Surrogate-model predictions

| compound | theory | work of separation per unit area [J/m2] |
|---|---|---|
| ScAlN₂ (010) [wurtzite (10-10)] grown on Ba₃P₁₄ (010) | ML-r2SCAN+rVV10 | 1.13 |
| La₁₀Si₈O₃ (101̄0) grown on Sc₃InN (100) | ML-r2SCAN+rVV10 | 2.37 |
| cubic GaN (110) grown on GaSb (110) | ML-r2SCAN+rVV10 | 1.15 |
| cubic NbN (100) grown on ScB₂ (101̄1) | ML-r2SCAN+rVV10 | 2.45 |